Estimated by a model fitted to DFT

Task: estimate the ML-predicted HSE06 result for Al on Hf's site next to Lu on Hf's site in m-HfO2.
Answer: binding energy of the complex formed via Al_Hf(-1) + Lu_Hf(-1) → Al_Hf–Lu_Hf(-2) -0.01 eV

Q: What does ML-predicted HSE06 give for the nearest-neighbour pair of a single Si atom replacing Zr and La substituting for Hf in HfZrO4 (Pc) (an ordered alloy)?
A: The binding energy when E_F lies at the conduction band's bottom is -0.46 eV.